These calculated values have been blurred a little, so none is exact

formula & space group & system & functional & remark & result \\
\hline
BN & F-43m & O_N substitutional defect in the first coordination shell of an empty B lattice site & approximate HSE06 & - & binding energy (positive if they attract) (between neutral defects) 6.35 eV \\
silicon & - & N replacing a Si atom paired with a H interstitial & approximate HSE06 & - & energy gain upon N_Si(-1) + H_i(+1) → N_Si–H_i(0) 2.22 eV \\
zinc-blende CdTe & - & complex of Cl replacing a Te atom and P on the Te site & approximate HSE06 & - & binding energy (Fermi level at the conduction band's bottom) 0.33 eV \\
3C-SiC & F-43m & complex of aluminum in place of one silicon atom and oxygen on the carbon site & approximate HSE06 & Al_Si(0) may not be converged & neutral binding energy 3.49 eV \\
rutile SnO2 & - & nearest-neighbour pair of a single Zn atom replacing Sn and Nb substituting for Sn & approximate HSE06 & - & binding energy (positive if they attract) (Nb_Sn(+1) + Zn_Sn(-1) → Nb_Sn–Zn_Sn(0)) 1.43 eV \\
wurtzite AlN & - & Ga_Al-V_Al complex & approximate HSE06 & Ga_Al–v_Al can rearrange into a lower defect; v_Al can rearrange into a lower defect & E_B (neutral) -0.42 eV \\
zinc-blende GaAs & - & 1NN complex of substitutional O on the As site with the Mg_Ga substitutional defect & approximate HSE06 & - & binding energy evaluated at the valence band's top 1.68 eV \\
quartz-type GeO2 & - & complex of F at an O site and a Ge vacancy & approximate HSE06 & a lower state of F_O–v_Ge(+2) may be missing; F_O–v_Ge can rearrange into a lower defect; v_Ge can rearrange into a lower defect & pair binding energy at total charge +2 4.04 eV \\
monoclinic HfO2 & - & Al_Hf substitutional defect next to substitutional Sc on the Hf site & approximate HSE06 & the host may rearrange around Al_Hf–Sc_Hf(0) & binding energy of the pair in charge state 0 1.79 eV \\
monoclinic ZrO2 & P21/c & 1NN complex of Sr occupying one Zr site with the N-on-O substitution & approximate HSE06 & - & stabilization energy of the pair in N_O(+4) + Sr_Zr(-1) → N_O–Sr_Zr(+3) 2.59 eV \\
β-Si3N4 & - & one Mg atom in place of a host Si atom directly beside C on the Si sublattice & approximate HSE06 & - & binding energy of the complex formed via C_Si(0) + Mg_Si(0) → C_Si–Mg_Si(0) 3.02 eV \\
wurtzite GaN & P63mc & As_N-As_N pair & approximate HSE06 & - & energy released by the reaction As_N(+1) + As_N(+1) → As_N–As_N(+2) 1.74 eV \\
beta-Ga2O3 & C2/m & S_O substitutional defect next to the Li interstitial & approximate HSE06 & - & binding energy for all-neutral constituents 0.02 eV \\
zinc-blende SiGe & - & V_Si defect and P occupying one Ge site on neighbouring sites, an ordered alloy & approximate HSE06 & - & transition level above valence band (+1/0) -0.06 eV \\
MgO & Fm-3m & Cu migration by the interstitial mechanism, rock-salt, charge +1 & approximate HSE06 & - & migration energy (in all three dimensions) 0.58 eV \\
hexagonal La2O3 & - & Al on La's site next to a vacancy of La & approximate HSE06 & the host may rearrange around Al_La–v_La(-1); Al_La–v_La can rearrange into a lower defect & transition level above valence band (-1/-3) 1.89 eV \\
ZB InP & - & N atom occupying a P site next to a V_P vacancy & approximate HSE06 & - & binding energy (positive if they attract) (Fermi level at the conduction band's bottom) -0.03 eV \\
HfSiO4 & I41/amd & N in place of one O atom paired with a H_i interstitial & approximate HSE06 & - & transition level below conduction band (+2/0) 6.46 eV \\
InGaZnO4 & P2/m & vacancy on the Zn site, an ordered alloy & approximate HSE06 & the host may rearrange around v_Zn(+1); a lower state of v_Zn(+1) may be missing & +1/-2 transition level relative to the CBM (downward) 1.85 eV \\
bixbyite In2O3 & Ia-3 & Al-on-In substitution with one Mo atom in place of a host In atom as its nearest neighbour & approximate HSE06 & - & fixed-charge binding energy (q = +1) 0.38 eV \\
bixbyite Y2O3 & - & Si on Y's site next to interstitial O & approximate HSE06 & - & binding energy for Si_Y(-1) + O_i(-2) → Si_Y–O_i(-3) -0.25 eV \\
HfZrO4 & Pc & W substituting for Hf with one F atom in place of a host O atom as its nearest neighbour, an ordered alloy & approximate HSE06 & some electrons of F_O–W_Hf(-5) may be the host's own; F_O–W_Hf(-5) may not be converged; some electrons of W_Hf(-4) may be the host's own & stabilization energy of the pair in F_O(-1) + W_Hf(-4) → F_O–W_Hf(-5) 1 eV \\
SiO2 & P3221 & C on O moving with a neighbouring V_O with charge 0, α-quartz, unpaired electrons: 2 & approximate r2SCAN & The r2SCAN search in the smaller supercell gave a path whose top lies 0.2 eV above this path's highest saddle in that same cell & migration barrier (in all three dimensions) 4.11 eV \\
α-Al2O3 & - & nearest-neighbour pair of the Al vacancy and N at a site normally held by O & approximate HSE06 & N_O–v_Al(+2) can rearrange into a lower defect; N_O–v_Al can rearrange into a lower defect & ε(+4/+2) referenced to the valence band edge 1.51 eV \\
Cu2O & Pn-3m & +2 state of diffusing Sn interstitials, cuprite & approximate HSE06 & - & rate-limiting migration barrier (in all three dimensions) 0.38 eV \\
germanium & - & vacant Ge site & approximate HSE06 & - & transition level above valence band (-1/-2) 0.46 eV \\
In0.5Ga0.5As, with In and Ga in alternate (001) planes (the real alloy is mostly random) & - & Si substituting for In paired with a vacant In site & approximate HSE06 & - & transition level below conduction band (0/-1) 0.28 eV \\
wurtzite BeO & P63mc & F occupying one O site in the first coordination shell of a single F atom replacing O & approximate HSE06 & - & transition level for +2/0 relative to the VBM 6.8 eV \\
Y3Al5O12 & Ia-3d & migration of interstitial K, garnet, charge +1 & approximate HSE06 & 1 of the search's elastic bands or relaxations gave no result, which could hide a lower path & diffusion barrier (in all three dimensions) 0.89 eV \\